1. Ag4BaMgZr2 (#166): ML-r2SCAN predicted band gap Eg 0.00 eV
2. CdFSe3V (#8): ML-r2SCAN+rVV10 predicted band gap Eg 0.04 eV